According to ML-r²SCAN+rVV10, Pt(001) in contact with Y-terminated YB2(11−21) (aluminium diboride structure) (remark: this method failed a lab check) has an adhesion work (no more than twice the surface energy of the metal) of 4.34 J/m^2.
At the ML-r²SCAN+rVV10 level, Be(0001) in contact with ThO2(110) (fluorite structure) (remark: this method failed a lab check) shows an adhesion work (no more than twice the surface energy of the metal) of 0.96 J/m^2.
At the ML-r²SCAN+rVV10 level, Ni(111) in contact with Mo2C(101) (ζ-Fe2N structure) (remark: this method failed a lab check) shows an adhesion work (no more than twice the surface energy of the metal) of 4.03 J/m^2.
At the ML-r²SCAN+rVV10 level, Os(0001) in contact with MgB2(10−11) (aluminium diboride structure) (remark: this method failed a lab check) shows an adhesion work (no more than twice the surface energy of the metal) of 3.84 J/m^2.
At the ML-r²SCAN+rVV10 level, CuPd(110) in contact with La-terminated La2SiO5(010) (X1 oxyorthosilicate structure) (remark: this method failed a lab check) shows an adhesion work (no more than twice the surface energy of the metal) of 1.07 J/m^2.
According to ML-r²SCAN+rVV10, Bi(0001) on CeO2(110) (fluorite structure) (remark: this method failed a lab check) has an adhesion work (no more than twice the surface energy of the metal) of 0.417 J/m^2.
According to ML-r²SCAN+rVV10, Rh(111) in contact with Re-terminated ReB2(0001) (rhenium diboride structure) (remark: this method failed a lab check) has an adhesion work (no more than twice the surface energy of the metal) of 5.6 J/m^2.
According to ML-r²SCAN+rVV10, Ga(010) on LaGaO3(120) (orthorhombic perovskite structure) (remark: this method failed a lab check) has an adhesion work (no more than twice the surface energy of the metal) of 1.08 J/m^2.
According to ML-r²SCAN+rVV10, Ni(111) in contact with Ta3N5(011) (pseudobrookite structure) (remark: this method failed a lab check) has an adhesion work (no more than twice the surface energy of the metal) of 2.02 J/m^2.
At the ML-r²SCAN+rVV10 level, Pt(001) on RuO2(110) (rutile structure) (remark: this method failed a lab check) shows an adhesion work (no more than twice the surface energy of the metal) of 2.03 J/m^2.
At the ML-r²SCAN+rVV10 level, Be(0001) on Ta2O5(100) (B-type pentoxide structure) (remark: this method failed a lab check) shows an adhesion work (no more than twice the surface energy of the metal) of 0.80 J/m^2.
According to ML-r²SCAN+rVV10, Au(001) on Ni2B(101) (CuAl2 structure) (remark: this method failed a lab check) has an adhesion work (no more than twice the surface energy of the metal) of 2.84 J/m^2.